Surrogate-model predictions

alpha-quartz SiO2 (P3221), As on Si's site next to interstitial C | ML-predicted HSE06 (remark: shallow levels aren't counted) | transition level below conduction band (+2/+1) 6.82 eV